Machine-learned estimates follow: all values approximate what the named method would give, and none is a calculation or measurement. Some random noise has been added.

We consider a vacancy decorated with two Zn on adjacent substitutional sites in Si (elemental silicon) with an extra tantalum atom between lattice sites attached, for which the ML-estimated HSE06 capture energy (drop in energy on adding one neutral interstitial to the neutral cluster) is 2.5 eV.
The value we adopt for the ML-estimated HSE06 interstitial trapping energy (energy before capture minus energy after, neutral charge states throughout) of an interstitial nitrogen atom bound to the vacancy-dopant cluster Te2V in diamond cubic Si (Fd-3m) is about 2.9 eV.
For the binding energy (positive if they attract) (between neutral defects) of a pair made of a vacant Zr site and a vacant O site (Va_Zr–Va_O) in zircon (ZrSiO₄), ML-estimated HSE06 yields 6.6 eV.
The relaxed adhesion energy (work per area to split the interface, minimized over which surface keeps the impurity) obtained with ML-estimated r²SCAN for a layer of Al3Sc(111) on a substrate of TaSi2(0001) (C40 type) with carbon impurities at 2.5e14 cm⁻² sandwiched between them (remark: not checked against measurements) is 2.9 J/m2.
The entry for the interface between Ag(111) and MgAl2O4(001) (spinel type) containing 13.8 oxygen atoms per square nanometre (remark: this method failed a lab check: a work of adhesion's change between two substrates) records the ML-estimated r2SCAN+rVV10 relaxed work of separation (impurity left on the energetically preferred surface) as 0.57 J/m2.
The entry for the Nb_C–Na_i center in carbon (C) (Fd-3m) records the ML-estimated HSE06 association energy (neutral pair from neutral constituents, energy released on pairing) as 2.1 eV.
The short answer is that the ML-estimated HSE06 binding energy (positive if they attract) (between neutral defects) for Ga on Si's site next to Ru on Si's site in diamond cubic Si (Fd-3m) is about 0.5 eV.
